Machine-learning estimates, not calculations

- zinc-blende GaSb, interstitial N atom, q = +1: surrogate r2SCAN energy barrier for diffusion (excluding formation) 0.75 eV
- ZnSe, interstitially diffusing Zr [+2], zinc-blende: surrogate HSE06 migration energy 1.48 eV